Estimated by a model fitted to DFT

* HfO2 in P21/c, Mn migration by the interstitial mechanism, monoclinic, charge +1: ML-HSE06 migration barrier 3.13 eV
* Ga2O3 in C2/m, Nb migration by the interstitial mechanism, β-phase, charge +3: ML-predicted r²SCAN migration barrier 1.19 eV
* silicon carbide in F4̄3m, #216, diffusion of the Sn_C-v_C complex, 3C, 2- charge state: estimated r²SCAN migration barrier 5.62 eV
* silicon, diffusion of the Cu_Si-v_Si complex, 2- charge state: estimated r²SCAN migration barrier 1.25 eV
* GaP in F-43m, N migration by the interstitial mechanism, zinc-blende, charge -1: estimated r²SCAN migration barrier 1.46 eV
* AlAs in F-43m, O migration by the interstitial mechanism, zinc-blende, charge 0: ML-r²SCAN migration barrier 2.21 eV
* BeO in P63mc, Te migration by the vacancy mechanism, wurtzite, on O's site, paired with a vacancy of O, charge 0: ML-r²SCAN migration barrier 5.44 eV
* gallium(III) nitride, Zr hopping between interstitial positions, neutral charge state: ML-predicted r²SCAN migration barrier 1.71 eV
* Sc2O3 in Ia-3, Te migration by the interstitial mechanism, bixbyite, charge 0: ML-HSE06 migration barrier 1.18 eV
* GeO2 in P42/mnm, Pd migration by the interstitial mechanism, rutile, charge +1: ML-predicted r²SCAN migration barrier 0.36 eV
* boron arsenide in F4̄3m, #216, diffusion of the Ge_B-v_B complex, zinc-blende, neutral charge state: ML-predicted HSE06 migration barrier 4.03 eV
* silicon dioxide in P3₂21, #154, diffusion of the F_O-v_O complex, α-quartz, 3+ charge state: ML-r²SCAN migration barrier 3.41 eV
* GaAs in F-43m, Cu migration by the interstitial mechanism, zinc-blende, charge +2: ML-r²SCAN migration barrier 0.36 eV
* titania in P4₂/mnm, #136, diffusion of the As_O-v_O complex, rutile, 1+ charge state: ML-predicted r²SCAN migration barrier 1.83 eV
* Si2N2O in Cmc21, As migration by the interstitial mechanism, orthorhombic, charge +3: estimated r²SCAN migration barrier 0.94 eV
* stannic oxide in P4₂/mnm, #136, C hopping between interstitial positions, rutile, 2+ charge state: estimated r²SCAN migration barrier 1.25 eV
* zinc(II) oxide, diffusion of the Zr_Zn-v_Zn complex, 2- charge state: ML-predicted r²SCAN migration barrier 1.53 eV
* boron nitride in F4̄3m, #216, Pd hopping between interstitial positions, zinc-blende, neutral charge state: ML-HSE06 migration barrier 1.21 eV
* germanium, diffusion of the Ta_Ge-v_Ge complex, 1- charge state: ML-estimated r²SCAN migration barrier 1.76 eV
* zirconium oxide in P2₁/c, #14, Te hopping between interstitial positions, monoclinic, neutral charge state: estimated r²SCAN migration barrier 1.97 eV
* carbon in Fd3̄m, #227, Mg hopping between interstitial positions, diamond-cubic, neutral charge state: surrogate r²SCAN migration barrier 2.58 eV
* zinc(II) selenide, P hopping between interstitial positions, 1+ charge state: ML-HSE06 migration barrier 0.8 eV
* zinc telluride, Au hopping between interstitial positions, 1+ charge state: estimated r²SCAN migration barrier 0.38 eV
* yttrium aluminum garnet in Ia3̄d, #230, Ru hopping between interstitial positions, garnet, 4+ charge state: estimated HSE06 migration barrier 1.52 eV
* tungsten disulphide in P6₃/mmc, #194, Pd hopping between interstitial positions, bulk 2H, neutral charge state: ML-HSE06 migration barrier 0.89 eV
* CaF2 in Fm-3m, Pd migration by the interstitial mechanism, fluorite-type, charge +2: ML-estimated HSE06 migration barrier 2.05 eV
* dicopper oxide in Pn3̄m, #224, Ti hopping between interstitial positions, cuprite, 2+ charge state: ML-predicted r²SCAN migration barrier 0.65 eV
* LiTaO3 in R3c, Se migration by the interstitial mechanism, rhombohedral, charge +6: ML-predicted r²SCAN migration barrier 3.93 eV
* stannous oxide in P4/nmm, #129, As hopping between interstitial positions, tetragonal, 3+ charge state: ML-estimated r²SCAN migration barrier 1.02 eV
* iridium, He hopping between interstitial positions: ML-r²SCAN migration barrier 0.44 eV
* indium sesquioxide in Ia3̄, #206, W hopping between interstitial positions, bixbyite, 2+ charge state: ML-estimated HSE06 migration barrier 1.93 eV
* MoS2 in P63/mmc, Ta migration by the interstitial mechanism, bulk 2H, charge +1: estimated r²SCAN migration barrier 1.49 eV